| formula | space group | system | theory | remark | formation energy E_f of the defect with charge +2 for a Fermi level at the top of the valence band [eV] |
|---|---|---|---|---|---|
| monoclinic La3ONS2 | C2/m | S_O defect, in the growth that favours it most | ML-r2SCAN with HSE06 band edges | further charges may be stable | 0.69 |
| layered perovskite strontium pyroniobate | Cmc21 | V_Sr defect, in the growth that favours it most | ML-r2SCAN with HSE06 band edges | further charges may be stable | 1.37 |
| orthorhombic BiZr31O64 | Amm2 | V_Zr defect, in the growth that favours it most | ML-r2SCAN with HSE06 band edges | further charges may be stable | 4.42 |
| hexagonal Sr4Nb2O9 | P63/m | V_O defect, in the growth that favours it most | ML-r2SCAN with HSE06 band edges | further charges may be stable | -5.71 |